Surrogate-model predictions for possibly hypothetical materials.

Q: What does ML-DD-RSH-CAM give for In-site Sn in In₃AlSb₄ [No. 215] (remark: further charges may be stable)?
A: The charge-state transition level (+/0) referenced to the VBM is 0.94 eV.

Q: What does ML-r²SCAN with HSE06 band edges give for Th-site Mo in ekanite (Ca₂ThSi₈O₂₀) (at the chemical potential limit most favorable to the defect) (remark: further charges may be stable)?
A: The formation energy (EF = Eg/2) is 2.70 eV.

Task: estimate the ML-r²SCAN+rVV10 result for La₆CoCl₁₁ [No. 86].
Answer: valence-band hole effective mass 7.5 mₑ

Task: estimate the ML-DFT-r2SCAN result for Ga and Er on each other's sites in Sr2ErGaO5 [Ima2] (charge: 0).
Answer: swap energy ΔE_swap for two nearby atoms 1.99 eV

Q: What does ML-r²SCAN+rVV10 with HSE06 band edges give for a cubic CaTe(100)/orthorhombic Ca₂SnO₄(101) heterostructure?
A: The valence band lineup (CaTe measured from Ca₂SnO₄) is 2.75 eV.

Task: estimate the ML-DFT-r2SCAN result for a neutral O vacancy in ThLi2O3 [Cc] (O-rich).
Answer: energy of formation 6.87 eV

Task: estimate the ML-r²SCAN+rVV10 result for Li₂MgThS₄ [No. 10].
Answer: valence-band hole effective mass 1.28 mₑ

Q: What does ML-DFT-r2SCAN give for Ag₂Zn₉S₁₀ [No. 115]?
A: The shear elastic modulus is 29.0 GPa.